Surrogate-model predictions for possibly hypothetical materials (not calculations).

[ML-r2SCAN+U] Na₄Co₇P₆O₂₄ [Cm, monoclinic]: Debye sound velocity vD = 3.7 km s⁻¹
[ML-r2SCAN] NiP2S6 [C2/c]: Debye sound velocity vD = 2.9 km s⁻¹